Please note that all values here are machine-learned estimates of the indicated method's results, not actual calculations or measurements. Some random noise has been added.

Question: For Au(001) on MgGa2O4(001) (spinel structure) with 1/4 ML of F between them (remark: not checked against measurements), what is the work of separation in ML-estimated r2SCAN? Answer: 0.61 J/m².
With the ML-estimated r2SCAN functional, the relaxed work of adhesion for the interface between Pt(001) and Hf-ended SrHfO3(010) (orthorhombic perovskite structure) containing a sheet density of 1.1e15 C atoms per cm² (remark: not checked against measurements) works out to 1.07 J/m².
The ML-estimated HSE06 result for the cluster binding energy (isolated neutral vacancy and dopants minus the neutral cluster) of a vacancy with one Bi and three C on neighbouring lattice sites in Si (Fd-3m) is 3.7 eV.
In ML-estimated r2SCAN, the segregation energy associated with Mg on the Si sublattice where ScCo meets Si(110) (remark: an idealized interface) is -2.5 eV.
For Ti-ended Ti3AlC2(0001) (312 MAX structure) coated with Ni(111), with 9.2e14 F atoms per square centimetre at the boundary (remark: this method has passed no lab check, and failed one on pairs that react), we find the ML-estimated r2SCAN+rVV10 impurity-modified work of separation to be about 1.5 J/m2.
Question: For an adsorbed Pd atom paired with an adsorbed Pt atom at nearest-neighbour distance in monolayer MoS2, what is the pair binding strength (energy by which the neutral pair lies below its separate neutral constituents) in ML-estimated HSE06? Answer: 2.0 eV.
According to ML-estimated r2SCAN, the segregation energy (dopant energy at the best interface site minus that inside the semiconductor) for the Al_i defect located at the Ge(111)/Ca5Si3 (relaxed from COD 1525743) boundary (remark: an idealized interface) equals -1.9 eV.
Within ML-estimated HSE06, the binding energy (energy released when two neutral defects form a neutral pair) for the first-neighbour pair formed by one Ni atom in place of a host Si atom and an interstitial Al atom in SiGe, ordered as zinc blende (the real alloy is random) comes to 2.7 eV.
